ML-r²SCAN+U predicts that Ni$_{2}$CdF$_{6}$ (space group #162) has a separation between the lowest conduction band and the next one of the same spin of 1.5 eV.
ML-r2SCAN meta-GGA gives V$_{3}$InHg$_{2}$Ag$_{2}$O$_{12}$ (space group #9) a separation between the lowest conduction band and the next one of the same spin of 0.2 eV.
ML-r²SCAN+U gives CoSr$_{4}$O$_{5}$ (space group #12) a separation between the lowest conduction band and the next one of the same spin of 0.2 eV.
ML-r²SCAN+U gives CrAl$_{2}$Ag$_{3}$O$_{6}$ (space group #12) a separation between the lowest conduction band and the next one of the same spin of 0.7 eV.
ML-r²SCAN+rVV10 predicts that MnLiFrTe$_{2}$ (space group #119) has a separation between the lowest conduction band and the next one of the same spin of 0.1 eV.
ML-r²SCAN+U predicts that VRa$_{3}$B$_{3}$F$_{14}$ (space group #109) has a separation between the lowest conduction band and the next one of the same spin of 1.7 eV.
ML-r²SCAN+rVV10 predicts that Sn$_{8}$H$_{34}$Co$_{4}$B$_{4}$O$_{18}$P$_{6}$ (space group #2) has a separation between the lowest conduction band and the next one of the same spin of 0.1 eV.
ML-r²SCAN+U predicts that Fe$_{2}$Li$_{4}$O$_{5}$ (space group #14) has a separation between the lowest conduction band and the next one of the same spin of 0.0 eV.
ML-r²SCAN+rVV10 predicts that SnY$_{2}$Gd$_{2}$At$_{6}$Cl$_{2}$ (space group #164) has a separation between the lowest conduction band and the next one of the same spin of 0.1 eV.
ML-r²SCAN+U gives CdCoF6 (space group R-3) a separation between the lowest conduction band and the next one of the same spin of 0.5 eV.
ML-r²SCAN+U predicts that NbGaMnO$_{6}$ (space group #102) has a separation between the lowest conduction band and the next one of the same spin of 0.2 eV.
ML-r2SCAN meta-GGA gives VTiLaSe$_{4}$ (space group #8) a separation between the lowest conduction band and the next one of the same spin of 0.1 eV.
ML-r²SCAN+U predicts that Mo$_{2}$Si$_{4}$O$_{23}$As$_{4}$ (space group #2) has a separation between the lowest conduction band and the next one of the same spin of 0.0 eV.
ML-r²SCAN+U predicts that NiCoCsF$_{6}$ (space group #102) has a separation between the lowest conduction band and the next one of the same spin of 0.0 eV.
ML-r²SCAN+U predicts that CrTa$_{2}$MgO$_{8}$ (space group #31) has a separation between the lowest conduction band and the next one of the same spin of 0.1 eV.
ML-r2SCAN meta-GGA gives KCoNpS3 (space group P21/m) a separation between the lowest conduction band and the next one of the same spin of 0.0 eV.
ML-r2SCAN meta-GGA predicts that Ir$_{2}$Cs$_{3}$H$_{9}$ (space group #194) has a separation between the lowest conduction band and the next one of the same spin of 0.0 eV.
ML-r²SCAN+U gives U$_{4}$Cs$_{3}$O$_{12}$ (space group #166) a separation between the lowest conduction band and the next one of the same spin of 0.0 eV.
ML-r²SCAN+U+rVV10 predicts that Mn$_{2}$NaFr$_{3}$F$_{8}$ (space group #164) has a separation between the lowest conduction band and the next one of the same spin of 1.5 eV.
ML-r²SCAN+U gives lead manganese tungstate (space group #146) a separation between the lowest conduction band and the next one of the same spin of 0.1 eV.
ML-r²SCAN+U gives Ni$_{2}$BeTeO$_{6}$ (space group #58) a separation between the lowest conduction band and the next one of the same spin of 0.4 eV.
ML-r²SCAN+rVV10 predicts that Mn$_{3}$B$_{4}$Sc$_{4}$H$_{10}$O$_{2}$S$_{8}$ (space group #2) has a separation between the lowest conduction band and the next one of the same spin of 0.1 eV.
ML-r²SCAN+U gives NiCaSrF$_{6}$ (space group #163) a separation between the lowest conduction band and the next one of the same spin of 0.0 eV.
ML-r²SCAN+U predicts that CoZnGeO$_{4}$ (space group #63) has a separation between the lowest conduction band and the next one of the same spin of 1.5 eV.
ML-r2SCAN meta-GGA gives GaMnNd$_{3}$Te$_{7}$ (space group #173) a separation between the lowest conduction band and the next one of the same spin of 0.0 eV.
ML-r²SCAN+U+rVV10 gives MnCdBr$_{4}$ (space group #166) a separation between the lowest conduction band and the next one of the same spin of 0.7 eV.
ML-r²SCAN+U gives SiNi$_{4}$MoO$_{10}$ (space group #13) a separation between the lowest conduction band and the next one of the same spin of 0.0 eV.
ML-r2SCAN meta-GGA predicts that Eu3Gd9Al3BiO24 (space group C2, monoclinic) has a separation between the lowest conduction band and the next one of the same spin of 1.0 eV.
ML-r²SCAN+rVV10 gives Fe$_{3}$Zr$_{6}$Na$_{2}$Cs$_{4}$Se$_{18}$ (space group #15) a separation between the lowest conduction band and the next one of the same spin of 0.0 eV.
ML-r²SCAN+U gives Mn$_{15}$O$_{20}$Cl$_{6}$ (space group #225) a separation between the lowest conduction band and the next one of the same spin of 0.0 eV.
ML-r²SCAN+U predicts that Mn$_{3}$CoO$_{7}$ (space group #148) has a separation between the lowest conduction band and the next one of the same spin of 0.0 eV.
ML-r²SCAN+U predicts that PdCoTeO$_{6}$ (space group #163) has a separation between the lowest conduction band and the next one of the same spin of 0.0 eV.